DyPd2In (Fm-3m) was studied in ML-r2SCAN meta-GGA, where its modulus of rigidity equals 34.8 GPa.
Within ML-r2SCAN meta-GGA, RhY6S4 (Cmcm, orthorhombic) is found to have a modulus of rigidity of 44.0 GPa.
Pt9Rh2Co (P4/mmm, tetragonal) was studied in ML-r2SCAN meta-GGA, where its modulus of rigidity equals 92 GPa.
Within ML-r2SCAN+rVV10, Sn6In6Se2S4O15 (P-1, triclinic) is found to have a modulus of rigidity of 37.3 GPa.
RuMn3Zr2 (P6_3/mmc, hexagonal) was studied in ML-r2SCAN meta-GGA, where its modulus of rigidity equals 69 GPa.
Within ML-r2SCAN meta-GGA, Nb5Ta8 (P-1, triclinic) is found to have a modulus of rigidity of 50 GPa.
Within ML-r2SCAN meta-GGA, Zn3MnVN4 (P2) is found to have a modulus of rigidity of 54 GPa.
Bi6Au5 (C2/m, monoclinic) was studied in ML-r2SCAN meta-GGA, where its modulus of rigidity equals 14.2 GPa.
Pt3CuAl (Cmcm) was studied in ML-r2SCAN meta-GGA, where its modulus of rigidity equals 73 GPa.
Zn2Ag3P14Au3 (P-1, triclinic) was studied in ML-r2SCAN meta-GGA, where its modulus of rigidity equals 37.9 GPa.
Pb3MgHo2Sr3S13 (Pmc2_1, orthorhombic) was studied in ML-r2SCAN meta-GGA, where its modulus of rigidity equals 28.5 GPa.
Within ML-r2SCAN+rVV10, SnBaTl2Se4 (P-42_1c, tetragonal) is found to have a modulus of rigidity of 12.7 GPa.
ZnScAsO (P4/nmm, tetragonal) was studied in ML-r2SCAN meta-GGA, where its modulus of rigidity equals 36.7 GPa.
Sr6Te2ONb (Fm-3m) was studied in ML-r2SCAN+rVV10, where its modulus of rigidity equals 24.2 GPa.
Within ML-r2SCAN meta-GGA, V3TaAl2O13 (C2/m, monoclinic) is found to have a modulus of rigidity of 70 GPa.
Au3Sr3Si (C2/m, monoclinic) was studied in ML-r2SCAN meta-GGA, where its modulus of rigidity equals 19.9 GPa.